These calculated values have been blurred a little, so none is exact

crystal; space group; system; theory; result
monoclinic HfO2; -; H interstitial defect complexed with a Ti-for-Hf substitution; approximate hybrid DFT (HSE06); transition level below conduction band (-2/-3) 0.74 eV
alpha-quartz SiO2; P3221; B on Si's site next to Ga on Si's site; approximate hybrid DFT (HSE06); transition level below conduction band (-1/-2) 3.86 eV
rhombohedral perovskite LaAlO3; -; N-for-O substitution complexed with a Hf-for-Al substitution; approximate hybrid DFT (HSE06); transition level below conduction band (+2/0) 3.96 eV
α-Al2O3; R-3c; Cl on O's site next to Zn on Al's site; approximate hybrid DFT (HSE06); transition level below conduction band (+1/0) 7.65 eV